Q: What does ML-DFT-r2SCAN give for SmGa9Ni3Sn2Pt8 (P4/nmm)?
A: The 650 nm reflectance is 58.4 %.